1L-PtSe₂ on a TiN (100) electrode / ML-r2SCAN+rVV10 / unrelaxed work of separation W_sep 1.02 J/m2
melt-quenched amorphous C₁₃H₅N₁₉Si₆₃ (2.392 g/cm3) / ML-r²SCAN (remark: a learned potential made the glass) / static dielectric constant 13.8
Pd₃Cu₄Ge in #166 / ML-r²SCAN / estimated energy band gap 0.00 eV
KCsC₂ in #62, T/K = 300 / ML-r²SCAN / lattice thermal conductivity κl in the absence of isotopic disorder 1.10 W/m·K
strontium zinc oxide (011̄2) in #152 / an ML model of the study of adsorption in HSE06 (starting from r2SCAN's structures) / hybrid-DFT (HSE06) adsorption energy for *H -0.43 eV
Na4Hf3Nb9C16 in Pm, (10-3) surface / ML-r²SCAN / surface energy σ 1.10 J/m2
t-lanthanum niobate / ML-r2SCAN+rVV10 / estimated energy band gap 4.71 eV
Ti₁₅GeS₃₂ (0001) in #166 / ML-r²SCAN / surface energy σ 0.13 J/m2
amorphous Si59La23Al18 oxide / ML-r²SCAN (remark: a learned potential made the glass) / estimated band gap Eg including band-tail states 4.42 eV
HfMg₈ (110) in #139 / ML-r²SCAN / surface energy σ 0.79 J/m2
O₃NiIr₂Ga₃ in #189 / ML-r²SCAN / plasma frequency 3.81 eV
Sn₃As₂O₇ (010) in #14 / ML-r²SCAN / surface energy σ 0.11 J/m2
CuRh₂Ge₄ in #166 / ML-r²SCAN / rigidity modulus 31.7 GPa
NiSi/Ga₂AsP (001) stack / ML-r²SCAN / γ_int 1.35 J/m2
Zn₂AgCu in #12 / ML-r²SCAN / plasma frequency 8.55 eV
TaHfP in #62 / ML-r²SCAN / bulk modulus B 201 GPa
BiHf8Zr7O32 in Cm / ML-r²SCAN / ε_inf 5.07
Ba₂As₂Te₅ in #4 / ML-HSE06 / estimated energy band gap 0.90 eV
PtGa₂/AlP (001) stack / ML-r²SCAN / γ_int 0.94 J/m2
CsAcZnTe3 in Cmcm, neutral Te vacancy, Te-rich / ML-r2SCAN+rVV10 / E_form 3.03 eV
TaC/InAs (001) stack / ML-r²SCAN / γ_int 1.33 J/m2
Sb₂Ga₄O₉ in #55 / ML-r2SCAN, quasi-harmonic to first order / r2SCAN-calculated average linear thermal expansivity at room temperature 4.9 ppm/K
cuprous aluminate in #194, Se_O defect / ML-HSE06 (remark: further charges may be stable) / ε(0/-) − Ev 3.51 eV
Si₀.₈₁₂₅Ge₀.₁₈₇₅/Si₀.₉₀₆₂₅Ge₀.₀₉₃₇₅ heterojunction on Si₀.₇₅Ge₀.₂₅(001) / ML-HSE06 + spin-orbit coupling (remark: this method failed a lab check) / valence-band offset (Si₀.₈₁₂₅Ge₀.₁₈₇₅ minus Si₀.₉₀₆₂₅Ge₀.₀₉₃₇₅) 0.05 eV
Mo2AlC in P63/mmc, Al migration by the vacancy mechanism, path: the easiest / ML-r2SCAN on a learned potential's paths / activation energy for migration 0.64 eV
TlRbTe₃ in #36 / ML-r²SCAN / estimated energy band gap 0.42 eV
C11H13ClTa2O2 in P21 / ML-r2SCAN+rVV10 / heat of formation -0.34 eV/atom
Ag (111)/Ca-terminated CaZrO₃ (010) / ML-r2SCAN+rVV10 with HSE06 band edges / n-type barrier height 2.54 eV
melt-quenched amorphous Ge₃₉Si₆Se₅₅ (at.%) / ML-r2SCAN+D3 (remark: a learned potential made the glass) / formation energy per atom (ΔEf) -0.18 eV/atom
SnPdAg₂Sr in #99 / ML-r²SCAN / heat of formation -0.39 eV/atom
Fe2SiO4 in R3, at 300 K / ML-r2SCAN+U / lattice thermal conductivity κl in the absence of isotopic disorder 7.5 W/m·K
Mo₂InCsO₈ in #164 / ML-r²SCAN / average electron effective mass 5.5 mₑ